According to ML-r2SCAN+rVV10, the CoAl(110)/Sr-terminated cubic perovskite-structured SrVO<sub>3</sub>(001) interface (remark: this method failed a lab check) has a work of separation of 1.1 J/m².
At the ML-r2SCAN+rVV10 level, TiS<sub>2</sub>/monolayer phosphorene shows a rigid work of separation of 0.3 J/m².
According to ML-DFT-r2SCAN, Ta on ZnO(000-1) has a specific interfacial energy of -2.8 J/m².
At the ML-DFT-r2SCAN level, the YCo<sub>2</sub>Si<sub>4</sub> (1 2 1) surface (space group Pnma, no. 62) shows a surface formation energy of 1.7 J/m².